Machine-learning estimates for possibly hypothetical materials (not calculations):

When the ReSi/β-Ga$_2$O$_3$(100) metal-semiconductor junction is calculated with ML-r2SCAN with HSE06 band edges (remark: this method failed a lab check), the Schottky barrier to the conduction band is 0.3 eV. We ran ML-RPBE on the (0001) face of W$_3$PtC$_2$ (#187) and found that its DFT (RPBE) adsorption energy for N* is -0.8 eV. When an oxygen vacancy in BaMg$_2$O$_3$ (#36) (at the allowed chemical potentials that minimize its formation energy) is calculated with ML-r2SCAN with HSE06 band edges (remark: further charges may be stable), the formation energy for E$_F$ in the middle of the band gap is 0.0 eV. When non-crystalline gallium-arsenic-selenium (27 at.% Ga, 20 at.% As and 53 at.% Se) is calculated with ML-r2SCAN+rVV10 (remark: a learned potential made the glass), the tensile modulus is 29 GPa. We ran ML-r2SCAN on the (10$\bar{1}$4) face of RbAcTe$_2$ (#166) and found that its ionization potential (IP) is 4.7 eV. When Tl(0001) on YF3(001) (β-YF3 structure) is calculated with ML-r2SCAN+rVV10 (remark: this method failed a lab check), the reversible work per unit area to separate the interface into two free surfaces is 0.4 J m⁻². We ran ML-HSE06 + spin-orbit coupling on the junction between MgSe$_{1-x}$Te$_x$ (x = 0.9375) and Hg$_{0.1875}$Cd$_{0.8125}$Se$_{0.1875}$Te$_{0.8125}$, (110) orientation, at the in-plane lattice constant of CdTe (remark: this method failed a lab check) and found that its E$_c$(Hg$_{0.1875}$Cd$_{0.8125}$Se$_{0.1875}$Te$_{0.8125}$) - E$_c$(MgSe$_{0.0625}$Te$_{0.9375}$) is -1.3 eV. We ran ML-r2SCAN on a neutral oxygen vacancy in Ca$_2$InNbO$_6$ (#146) (μ_O at the O-rich limit) and found that its energy of formation is 5.0 eV.